Estimated by a model fitted to DFT

surrogate r²SCAN+rVV10 gives a VTc(100)/BaMg$_2$Sb$_2$(0001) junction (remark: this method failed a lab check: work of separation) a work of separation of 2.3 J/m2.

surrogate r²SCAN+rVV10 predicts that P6422 TaSi2(10-11) on I4/m Ga2Te5(100) (remark: this method failed a lab check: work of separation) has a work of separation of 1.4 J/m2.

surrogate r²SCAN+rVV10 gives a Bi$_4$Se$_3$(0001)/Al$_2$TiO$_5$(010) junction (remark: this method failed a lab check: work of separation) a work of separation of 0.4 J/m2.

surrogate r²SCAN+rVV10 predicts that P-3m1 PdTe2(0001) on Pnma Sr3SiO(100) (remark: this method failed a lab check: work of separation) has a work of separation of 1.4 J/m2.

surrogate r²SCAN+rVV10 predicts that a CrB$_4$(101)/Sr$_3$Ti$_2$O$_7$(001) junction (remark: this method failed a lab check: work of separation) has a work of separation of 1 J/m2.

surrogate r²SCAN+rVV10 gives a HgIn(10$\bar{1}$4)/ZrSi$_2$(001) junction a work of separation of 1.4 J/m2.

surrogate r²SCAN+rVV10 predicts that an IrO$_2$(101)/WSi$_2$(001) junction has a work of separation of 3.7 J/m2.

surrogate r²SCAN+rVV10 gives a BiInO$_3$(110)/AlAs(100) junction a work of separation of 2.4 J/m2.

surrogate r²SCAN+rVV10 gives Rh(111) bonded to LaAlO$_3$(11$\bar{2}$0) (remark: this method failed a lab check: a work of adhesion's change between two substrates) a work of separation of 1.5 J/m2.

surrogate r²SCAN+rVV10 predicts that a Rh(111)/RbI(110) junction (remark: this method failed a lab check: work of separation) has a work of separation of 0.6 J/m2.

surrogate r²SCAN+rVV10 gives an Ir(100)/Sr$_2$In$_2$O$_5$(100) junction (remark: this method failed a lab check: work of separation) a work of separation of 2.6 J/m2.

surrogate r²SCAN+rVV10 predicts that P63/mmc Dy(10-10) on P6422 TaSi2(10-10) has a work of separation of 3.4 J/m2.

surrogate r²SCAN+rVV10 gives an YPt$_3$(110)/Pt$_2$Si(112) junction a work of separation of 4.3 J/m2.

surrogate r²SCAN+rVV10 gives an AgScO$_2$(0001)/Tm$_2$O$_2$S(0001) junction a work of separation of 1 J/m2.

surrogate r²SCAN+rVV10 gives a Cr$_2$O$_3$(0001)/Na$_2$Te(111) junction a work of separation of 1.5 J/m2.

surrogate r²SCAN+rVV10 predicts that a Ca(110)/PrPt$_2$(110) junction has a work of separation of 2.5 J/m2.